Estimates for ideal, clean interfaces

Calculations on P4/mmm CuAu (001) on R-3m AgScO₂ (01-12) with estimated r²SCAN+rVV10 (remark: this method failed a lab check: work of separation) yield a W_sep of 1.73 J/m2.

Calculations on P-3m1 BaMg₂Bi₂ (0001) on F-43m BeS (110) with estimated r²SCAN+rVV10 yield a W_sep of 0.35 J/m2.

With estimated r²SCAN+rVV10, we obtain for P6₃/mmc Sr (0001) on Fddd RuGa₂ (001) (remark: this method failed a lab check: work of separation) a W_sep of 2.13 J/m2.

Calculations on C2/m CuAl (001) on P4/mbm YB₄ (100) with estimated r²SCAN+rVV10 yield a W_sep of 2.58 J/m2.